Estimates from a network trained on simulations for real and hypothetical materials (not first-principles results).

When Cs$_{6}$PdGe$_{2}$S$_{8}$ (No. 2) is calculated with ML-r2SCAN meta-GGA, the bulk modulus B$_{0}$ is 14.9 GPa.

When Tl2CS3 (C2/c) is calculated with ML-r2SCAN+rVV10, the bulk modulus B$_{0}$ is 22.5 GPa.